Approximate values: calculated results with some random noise added.

Evaluating the activation energy of diffusion for vacancy-mediated Ga diffusion on the Co sublattice in Co (No. 194, hcp) with approximate r²SCAN gives 2.81 eV.
The entry for vacancy-mediated Si diffusion on the Pt sublattice in Pt (remark: The final single points moved r2SCAN's barrier by -0.10 eV, so it depends on the k-points, or on which electronic state a run finds) records the approximate r²SCAN activation energy of diffusion as about 0.27 eV.
Within approximate r²SCAN, the activation energy of diffusion for vacancy-mediated Pd diffusion on the Pt sublattice in Pt comes to 1.7 eV.
The activation energy of diffusion obtained with approximate r²SCAN for vacancy-mediated Ge diffusion on the Nb sublattice in Nb is 3.5 eV.
The short answer is that the approximate r²SCAN activation energy of diffusion for In migration by the vacancy mechanism in Pt (Fm-3m, fcc, on Pt's site, paired with a vacancy of Pt) is 1.08 eV.
According to approximate r²SCAN, the activation energy of diffusion for vacancy-mediated Al diffusion on the Ta sublattice in Ta (No. 229, bcc) equals 3.50 eV.
